Estimates for ideal, clean interfaces

According to ML-estimated r2SCAN+rVV10, a Fm$\bar{3}$m silver (100)/Ia$\bar{3}$ praseodymium(III) oxide (100) stack (remark: this method failed a lab check: work of separation) has a work of separation of 0.91 J/m².

According to ML-estimated r2SCAN+rVV10, a Fm$\bar{3}$m palladium (111)/Pa$\bar{3}$ palladium diarsenide (111) stack has a work of separation of 3.38 J/m².

According to ML-estimated r2SCAN+rVV10, a P6$_{3}$/mmc Nb$_{2}$AlC (10$\bar{1}$0)/P4$_{2}$/mnm ruthenium dioxide (100) stack has a work of separation of 3.39 J/m².

At the ML-estimated r2SCAN+rVV10 level, a P2$_{1}$3 osmium monosilicide (100)/Cmce Ta$_{3}$I$_{7}$ (001) stack shows a work of separation of 0.93 J/m².

According to ML-estimated r2SCAN+rVV10, a P6/mmm ytterbium disilicide (11$\bar{2}$0)/Fddd titanium disilicide (001) stack has a work of separation of 2.2 J/m².

According to ML-estimated r2SCAN+rVV10, a Pnma Pt$_{2}$Ge$_{3}$ (100)/P3$_{1}$21 IrGe$_{4}$ (0001) stack has a work of separation of 2.52 J/m².

At the ML-estimated r2SCAN+rVV10 level, a P4/mmm platinum manganese (001)/I$\bar{4}$ zinc aluminum selenide (100) stack (remark: this method failed a lab check: work of separation) shows a work of separation of 1.5 J/m².

According to ML-estimated r2SCAN+rVV10, a Fd$\bar{3}$m NdMg$_{2}$ (100)/I4/mcm strontium disulfide (001) stack (remark: this method failed a lab check: work of separation) has a work of separation of 2.52 J/m².

At the ML-estimated r2SCAN+rVV10 level, tin (100)/C-terminated Ti$_{3}$AlC (001) (antiperovskite type) (remark: this method has passed no lab check, and failed one on pairs that react) shows a work of separation of 2.14 J/m².

According to ML-estimated r2SCAN+rVV10, a Pm$\bar{3}$m niobium monoxide (100)/Pm$\bar{3}$m TiTc (100) stack has a work of separation of 6.96 J/m².

At the ML-estimated r2SCAN+rVV10 level, a Pm$\bar{3}$m LaCd (111)/Fm$\bar{3}$m PaAs (100) stack shows a work of separation of 1.54 J/m².

At the ML-estimated r2SCAN+rVV10 level, a Pbcn FeAl$_{3}$Si$_{2}$ (110)/P6$_{3}$/mmc sodium phosphide (0001) stack (remark: this method failed a lab check: work of separation) shows a work of separation of 1.09 J/m².